The dilute limit of Zr doping in Ti [P6_3/mmc] was studied in ML-r2SCAN, where its enthalpy of solution from the pure element equals 0.32 eV.
Within ML-r2SCAN+rVV10, monolayer PdS2 on Co(10-10) is found to have an unrelaxed work of adhesion of 2.86 J m⁻².
Within ML-r2SCAN, a largely disordered Zr gate on a-ZrO2 (remark: a learned potential made the glass) is found to have an unrelaxed W_sep of 4.52 J m⁻².
PbSiTeSe [Cm] was studied in ML-r2SCAN+rVV10, where its estimated E_g equals 0.27 eV.
β-Al0.5In0.5GaO3/β-In0.25Ga1.75O3 on β-Al1.5In0.5O3(010) was studied in an ML model of a dielectric-dependent hybrid + SOC (remark: this method failed a lab check), where its VBO (β-Al0.5In0.5GaO3 − β-In0.25Ga1.75O3) equals 0.26 eV.
BaLu2O4 [Cmcm] was studied in ML-PBE0 (remark: without LO-TO splitting), where its maximum zone-center phonon frequency (no LO-TO splitting) equals 600 cm^-1.
Within ML-HSE06, a (0001)-oriented surface of Ba3SrTa2O9 [P-3m1] (from the bulk band edges) is found to have an ionisation energy of 3.35 eV.
Within ML-r2SCAN, Pd8PbSe2 [C2/m] is found to have an estimated E_g of 0.00 eV.
K2RbCoCl6 [P-1] was studied in ML-r2SCAN+U+rVV10, where its effective mass of a hole (m*_h) equals 7.2 m₀.
Within ML-r2SCAN, MgTaNbO6 [P-31c] (remark: without LO-TO splitting) is found to have a maximum zone-center phonon frequency (no LO-TO splitting) of 799 cm^-1.
Within ML-r2SCAN, a (100)-oriented surface of GeIrTe4 [C2/m] is found to have a work function of 5.12 eV.
AgPN2 [I-42d] was studied in ML-HSE06, where its E_f equals -0.13 eV/atom.